# Machine-learning estimates (not calculations)

compound; space group; method; vibrational free energy (298 K) [meV/atom]
Ru4Ga3B2; P4/mmm; ML-r²SCAN; 9
Bi2SbTe3; P-3m1; ML-r²SCAN+rVV10; -76
Li3VSe2S2; Cmm2; ML-r²SCAN+rVV10; -1
RaNiS2; Cmcm; ML-r²SCAN+rVV10; -24
LiAuO2; P31m; ML-r²SCAN; 34
LiMg(CO3)2; P-1; ML-r²SCAN+U; 88
YPtAs; P-6m2; ML-r²SCAN; -43
PdSiS3; C2/m; ML-r²SCAN+rVV10; 14
Hf4CuSnC2; P-6m2; ML-r²SCAN; -7
Ag2HfSe3; Cmce; ML-r²SCAN; -57
YPrO3; Pnma; ML-r²SCAN; 20
LaCsO3; Pbcm; ML-r²SCAN; -7